These calculated values have been blurred a little, so none is exact

Compound; Symmetry; Case; Method; Remark; Result
cubic Sc2O3; -; complex of substitutional Zr on the Sc site and substitutional F on the O site; approximate HSE06 hybrid DFT; -; (+1/0) defect level above the top of the valence band 4.77 eV
HfO2; Pca21; Ti on Hf's site next to interstitial H; approximate HSE06 hybrid DFT; -; (−2/−3) defect level above the top of the valence band 5.72 eV
sinoite (Si2N2O); -; complex of a N vacancy and an O-on-N antisite; approximate HSE06 hybrid DFT; "O_N–v_N(-4) may not be converged; at or just beyond a band edge in HSE06"; (−2/−4) defect level above the top of the valence band 6.83 eV
2H-WS2; P63/mmc; N on S's site next to Ta on W's site; approximate HSE06 hybrid DFT; -; (−1/−2) defect level above the top of the valence band 0.63 eV
4H-SiC; -; complex of interstitial F and substitutional Cl on the C site; approximate HSE06 hybrid DFT; -; (0/−1) defect level above the top of the valence band 3.04 eV
wurtzite AlN; P63mc; O on N's site next to Ti on Al's site; approximate HSE06 hybrid DFT; -; (+1/0) defect level above the top of the valence band 4.25 eV
Si; -; complex of interstitial C and an Al substitutional; approximate HSE06 hybrid DFT; "Al_Si–C_i(+1) can rearrange into a lower defect; Al_Si–C_i can rearrange into a lower defect"; (+1/0) defect level above the top of the valence band 0.53 eV
baddeleyite (ZrO2); -; complex of the O self-interstitial and substitutional Ta on the Zr site; approximate HSE06 hybrid DFT; Ta_Zr–O_i(+1) is lower with its parts further apart; (+2/+1) defect level above the top of the valence band 0.37 eV